# A fitted model's guesses for possibly hypothetical materials (not simulated directly)

Task: estimate the ML-r²SCAN result for PtMgF₆ (space group No. 148) (at T = 300 K).
Answer: phonon thermal conductivity parallel to c 12 W m-1 K-1

Task: estimate the ML-r²SCAN result for BiYSe₃ (space group No. 62) (at T = 300 K).
Answer: phonon thermal conductivity parallel to c 0.8 W m-1 K-1

Q: What does ML-r²SCAN give for Ac₃BiS₆ (space group No. 11) (at T = 300 K)?
A: The phonon thermal conductivity parallel to c is 1.0 W m-1 K-1.

Q: What does ML-r²SCAN+rVV10 give for MoO₈P₂ (space group No. 12) (at T = 300 K)?
A: The phonon thermal conductivity parallel to c is 5 W m-1 K-1.